Estimates, from a fitted model

# ML-estimated formation enthalpy [eV/atom]; ML-estimated Debye temperature [K]; ML-estimated compression modulus [GPa]
HgRb2Cl4: -1.64 114 13.5
MgNb3: 0.03 251 134
MgH6WO7: -1.60 380 44.6
Os2Ho: -0.31 270 225
In4Si4Hg6S3O26: -1.73 278 69
AlCu2 (Cmcm): -0.20 379 124
Ag3Sb2Cl9: -0.81 141 20.0
NaGaH2CO5: -1.71 438 48.6
FeN5O14: -0.42 275 19.7
TlFeSe3: -0.32 155 27.1
GaRbH4: -0.23 195 10.1
Y2Na3: 0.04 193 16.9
GaV2: -0.21 469 151
strontium fluorosilicate: -3.81 368 52
caesium selenide: -1.32 114 13.8
platinum dibromide: -0.32 123 18.6
Ag9Cr4TlS11: -0.44 184 55
Sm2NaHO3 (Immm): -2.81 370 87
Fe3Se2: -0.28 257 58
BaGeN2: -0.75 344 102
ErSi6: -0.16 473 97
CrSr5O8: -2.87 382 89
SnCeO4: -2.86 448 186
Hf6NbGa2SbAs2: -0.80 281 140
TbH3 (P-3c1): -0.62 425 85
Ga3ErBr12: -1.32 122 11.3
Al13Gd (Fm-3c): -0.17 433 79
Li3AuSe2: -1.04 218 34.8
ZnScOF3: -3.40 450 113
Mg3Tm2Ca3P6O24: -3.20 565 110
LiBeF3: -3.41 466 35.5
Ag2FeGeS4 (I-42m): -0.42 246 63